# Predictions of a model fitted to DFT for known or invented materials (not simulated directly)

Crystal  Symmetry  Theory  Result
Au3CaSi2  C2/m, no. 12  ML-DFT-r2SCAN  predicted band gap with SOC 0.00 eV
Li2Te4O9  I41/a, no. 88  ML-r2SCAN with spin–orbit coupling  spin-splitting strength α in the conduction band 0.0000 eV Å